Machine-learning estimates, not calculations

Within ML-estimated r²SCAN+rVV10, a film of I-42d CdSnAs₂ (100) on P4/nmm BaHCl (001) is found to have an interface separation energy of 0.28 J/m².

a film of I-42m Ag₂ZnSnS₄ (001) on I4₁/amd TiO₂ (112) was studied in ML-estimated r²SCAN+rVV10, where its interface separation energy equals 0.47 J/m².

a film of P6₃/mmc NiAs (10-11) on R-3m NaLuS₂ (0001) was studied in ML-estimated r²SCAN+rVV10 (remark: this method failed a lab check: work of separation), where its interface separation energy equals 0.69 J/m².

a film of P4₁2₁2 SiO₂ (100) on R-3m BaGeF₆ (10-10) was studied in ML-estimated r²SCAN+rVV10, where its interface separation energy equals 1.39 J/m².

Fm-3m RbI(100) on R-3m CaCN2(01-12) was studied in ML-estimated r²SCAN+rVV10, where its interface separation energy equals 0.26 J/m².

a film of Fm-3m Cu (100) on P2₁/c ZnAs₂ (010) was studied in ML-estimated r²SCAN+rVV10 (remark: this method failed a lab check: work of separation), where its interface separation energy equals 1.47 J/m².

a film of P4/mmm Sr₂Nb₅O₉ (001) on Fdd2 Y₃Ge₅ (001) was studied in ML-estimated r²SCAN+rVV10, where its interface separation energy equals 1.25 J/m².

a film of I-4 Zr₃Te (101) on Fm-3m Pd (110) was studied in ML-estimated r²SCAN+rVV10, where its interface separation energy equals 4.42 J/m².